(110)-oriented K2TlGaTe2S surface (space group No. 202) / ML-r²SCAN / surface formation energy: 0.2 J m-2
(02-1)-oriented BaSi8Se6O8 surface (space group No. 2) / ML-r²SCAN / surface formation energy: 0.5 J m-2
(100)-oriented Hf2Mn2CoIr surface (space group No. 8) / ML-r²SCAN / surface formation energy: 2.3 J m-2
(112)-oriented Hf2Zr2NiAu surface (space group No. 25) / ML-r²SCAN / surface formation energy: 1.9 J m-2
K2LiAsO4 (space group C2/m), (100) surface / ML-r2SCAN+rVV10 / surface formation energy: 0.5 J m-2
(11-24)-oriented LuPtAs surface (space group No. 194) / ML-r²SCAN / surface formation energy: 1.1 J m-2
(130)-oriented disodium ditungstate surface (space group No. 5) / ML-r²SCAN / surface formation energy: 0.6 J m-2
(311)-oriented CaAs2O6 surface (space group No. 60) / ML-r²SCAN / surface formation energy: 0.9 J m-2
(0001)-oriented Sc3Zr3Al2 surface (space group No. 166) / ML-r²SCAN / surface formation energy: 1.6 J m-2
(001)-oriented Y3AuIn3 surface (space group No. 12) / ML-r²SCAN / surface formation energy: 1.0 J m-2
LiAlHO (space group Cm), (11-3) surface / ML-r²SCAN / surface formation energy: 0.7 J m-2
C22H20N2O8 (space group P-1), (01-1) surface / ML-r2SCAN+rVV10 / surface formation energy: 0.2 J m-2
Cu2HgGeTeS3 (space group Cm), (11-1) surface / ML-r2SCAN+rVV10 / surface formation energy: 0.5 J m-2
(001)-oriented TiTa2CO2 surface (space group No. 38) / ML-r²SCAN / surface formation energy: 1.7 J m-2
TaPt (space group P4/nmm), (001) surface / ML-r²SCAN / surface formation energy: 2.1 J m-2
(10-12)-oriented Co2Ca surface (space group No. 164) / ML-r²SCAN / surface formation energy: 1.0 J m-2
(20-1)-oriented BaMg11Pt surface (space group No. 12) / ML-r²SCAN / surface formation energy: 0.7 J m-2
(111)-oriented MgHf3N4 surface (space group No. 221) / ML-r²SCAN / surface formation energy: 2.6 J m-2
(11-2)-oriented La2MnIn8 surface (space group No. 1) / ML-r²SCAN / surface formation energy: 0.7 J m-2
(010)-oriented Nd2PtO4 surface (space group No. 64) / ML-r²SCAN / surface formation energy: 1.4 J m-2
(100)-oriented PtZn surface (space group No. 123) / ML-r2SCAN+rVV10 / surface formation energy: 2.1 J m-2
(10-14)-oriented Li8As2Te surface (space group No. 166) / ML-r2SCAN+rVV10 / surface formation energy: 0.5 J m-2
(0001)-oriented La4NiAgTe6 surface (space group No. 162) / ML-r2SCAN+rVV10 / surface formation energy: 0.4 J m-2
(210)-oriented AuBi2 surface (space group No. 205) / ML-r²SCAN / surface formation energy: 0.5 J m-2
(11-20)-oriented Y2Fe3SiGe4Br3 surface (space group No. 160) / ML-r²SCAN / surface formation energy: 0.7 J m-2
(10-10)-oriented In3Hf2P4N3 surface (space group No. 186) / ML-PBEsol / surface formation energy: 0.9 J m-2
(101)-oriented Hg2SeS surface (space group No. 115) / ML-LDA / surface formation energy: 0.3 J m-2
(01-12)-oriented N3O3F3 surface (space group No. 148) / ML-r2SCAN+rVV10 / surface formation energy: 0.1 J m-2
(11-24)-oriented barium metaantimonate surface (space group No. 193) / ML-r²SCAN / surface formation energy: 0.9 J m-2
(11-20)-oriented Rb9Sr3Lu4B2O18 surface (space group No. 164) / ML-r²SCAN / surface formation energy: 0.6 J m-2
(001)-oriented Ta11Ni4 surface (space group No. 136) / ML-r²SCAN / surface formation energy: 2.9 J m-2
(010)-oriented K11Zn14Ga24P29 surface (space group No. 2) / ML-r2SCAN+rVV10 / surface formation energy: 0.8 J m-2